# Neural-network predictions for possibly hypothetical materials

- barium copper oxide (Ba<sub>4</sub>Cu<sub>2</sub>O<sub>7</sub>) (P2<sub>1</sub>/c): ML-r²SCAN+rVV10 cohesive energy 5.07 eV/atom
- Sr3Pr2 (R-3m): ML-DFT-r2SCAN cohesive energy 2.61 eV/atom
- Br<sub>6</sub>Cl<sub>4</sub>Rb<sub>4</sub>Sr<sub>3</sub> (P2<sub>1</sub>/m): ML-r²SCAN+rVV10 cohesive energy 3.77 eV/atom
- Sr8Bi4Sc3GaO24 (Pm-3m): ML-DFT-r2SCAN cohesive energy 5.17 eV/atom